Values estimated by a neural network for materials that may not exist (not simulated directly).

scandium monosilicide contact to aluminum nitride (0001) | ML-r2SCAN with HSE06 band edges (remark: this method failed a lab check) | n-SBH 2.15 eV
monoclinic SbPO2F6 in P2_1/c | ML-HSE06 | estimated electronic band gap 6.75 eV
BaIn2Se4 in Fddd, Dy on Ba's site | ML-HSE06 (remark: further charges may be stable; 4f levels left out) | transition level ε(+1/0) measured from the VBM 2.49 eV
amorphous Ta28Se54Te18 | ML-r2SCAN with HSE06's shift (remark: a learned potential made the glass; this method failed a lab check) | estimated Tauc band gap 1.60 eV
rhombohedral NbCo2(01-12) surface in R-3 | ML-PBEsol | WF 4.43 eV
monoclinic La5Se2O12(10-1) surface in C2/m | ML-RPBE | DFT-RPBE CO adsorption energy -0.43 eV
orthorhombic Sn3USc in Pmma | ML-r2SCAN | formation energy -0.43 eV/atom
cubic La3FeO6 in Ia-3, neutral missing lanthanum atom, μ_La at the La-rich limit | ML-r2SCAN | E_f 11.37 eV